The numbers that follow are not calculations or measurements: all are machine-learned estimates of what the specified method would give. Some random noise has been added.

[ML-estimated HSE06] The association energy (energy released on pairing, with all species neutral) for Cu substituting for Y next to Au occupying one Y site in Y2O3 is 0.5 eV.
Here the binding energy (separated minus paired, all defects neutral) for one Cd atom in place of a host Si atom directly beside the Au interstitial in HfSiO4 (I41/amd) is given by ML-estimated HSE06 as 4.2 eV.
If ML-estimated HSE06 is used for an interstitial S atom immediately neighbouring one Cl atom in place of a host Se atom in bulk 2H-WSe2, the resulting pair binding energy (energy of the isolated neutral defects minus that of the neutral pair) is about 0.2 eV.
Within ML-estimated HSE06, the defect-pair binding energy (all species neutral, positive for attraction) for the 1NN complex of a single Y atom replacing B with an interstitial W atom in BN (P63/mmc) comes to 1.3 eV.
Density functional theory with ML-estimated HSE06 puts the neutral-pair binding energy for the nearest-neighbour configuration of an interstitial B atom and one Au atom in place of a host In atom in In0.5Ga0.5As, with In and Ga in alternate (001) planes (the real alloy is mostly random) at about 2.1 eV.
Applied to B at an interstitial site adjacent to a single Hf interstitial in α-Al2O3, ML-estimated HSE06 gives the binding energy (separated minus paired, all defects neutral) as 3.0 eV.
The defect-pair binding energy (all species neutral, positive for attraction) that ML-estimated HSE06 assigns to LaAlO3 (R-3c) with the Ta-on-La substitution sitting right next to one Li atom in place of a host La atom is 4.6 eV.
